# Estimates from a network trained on simulations for possibly hypothetical materials (not calculations)

We ran ML-r2SCAN meta-GGA on a neutral Cr vacancy in Mg31MnCrBiO35 [Cc] (Cr-rich) and found that its formation energy is 0.67 eV.